ML estimates for possibly hypothetical materials.

We ran ML-DFT (r2SCAN) on Rb3AlCl6 [P21/c] and found that its e⁻ polaron binding energy is 99 meV.